Rough figures, taken from calculations and perturbed at random.

The entry for interstitial nitrogen diffusion in rhombohedral lithium metatantalate (q = +3) records the approximate r²SCAN upper-bound migration barrier for 3D percolation as about 1.32 eV.
Approximate r²SCAN predicts the lowest total energy found for defects 3.61 Å apart minus that of the nearest pair in the 0 charge state for N on O's site next to Ta on Sn's site in rutile SnO2 (P42/mnm) to be 0.5 eV.
Note on the junction between Ba₀.₅Sr₀.₅Hf₀.₅Ti₀.₅O₃ and Y₀.₅La₀.₅ScO₃, (001) orientation, at the in-plane lattice constant of GdScO₃ (remark: this method failed a lab check: barrier for electrons): conduction band offset of La₀.₅Y₀.₅ScO₃ with respect to Ba₀.₅Sr₀.₅Hf₀.₅Ti₀.₅O₃ with approximate dielectric-dependent hybrid+SOC is 2.3 eV.
Approximate r²SCAN+rVV10 with HSE06 band edges puts the conduction band offset of Mo₀.₂₅W₀.₇₅S₂ with respect to HfSeS for Mo0.25W0.75S2 on HfSeS at 1.13 eV.
The value we adopt for the approximate r²SCAN+rVV10 unrelaxed work of adhesion of the PtS₂ monolayer/Pd(110) interface is about 1.80 J/m^2.
Next is interstitial gold diffusion in ordered zinc-blende In₀.₅Ga₀.₅As (q = +1), where approximate r²SCAN puts the upper-bound migration barrier for 3D percolation at about 0.67 eV.
Property: Eb (neutral defects, > 0 is attractive); system: a pair made of substitutional bismuth and the nickel interstitial in elemental silicon; approximate HSE06 value: 0.04 eV.
We consider a pair made of a fluorine-for-sulfur substitution and a rhenium-for-molybdenum substitution in 2H-molybdenum(IV) sulfide (P6₃/mmc, No. 194) (remark: the donor level of Re_Mo is probably too deep), for which the approximate HSE06 Eb (neutral defects, > 0 is attractive) is about 0.33 eV.
Approximate HSE06 predicts the Eb (neutral defects, > 0 is attractive) for a pair made of a calcium-for-gallium substitution and a germanium-for-gallium substitution in gallium mononitride to be 2.5 eV.
What does approximate r²SCAN+rVV10 give for the ideal work of separation of Cu(111) in contact with TiO2-terminated cubic perovskite-type BaTiO₃(001) (remark: this method failed a lab check: a work of adhesion's change between two substrates)? 1.2 J/m^2.
Checked the approximate r²SCAN segregation energy from bulk GaN for Se replacing N at the interface between Al₀.₂₅Ga₀.₇₅N and the GaN(0001) substrate (2.85×10¹⁴ cm⁻²) and got about -0.01 eV.
Applied to Se in place of Ge or Si at the interface of Si0.5Ge0.5 on Si(001) (1.69×10¹⁴ per cm²) (remark: the alloy is an ordered stand-in), approximate r²SCAN gives the segregation energy from bulk Si₀.₅Ge₀.₅ as -0.1 eV.
If you need the n-type Schottky barrier height for PdSn₃ in contact with InAlAs₂(001) (remark: this method failed its lab check), approximate r²SCAN with HSE06 band edges gives 0.56 eV.
Here the Eb ((Zn_Ga–V_Ga) (q = -3) from Zn_Ga (q = -1) + V_Ga (q = -2), > 0 is attractive) for a pair made of a zinc-for-gallium substitution and a gallium monovacancy in beta-gallia (remark: Zn_Ga–v_Ga(-3) may not be converged; Zn_Ga–v_Ga can rearrange into a lower defect; the host may rearrange around v_Ga(-2); v_Ga can rearrange into a lower defect) is given by approximate PBE0 as about -0.37 eV.
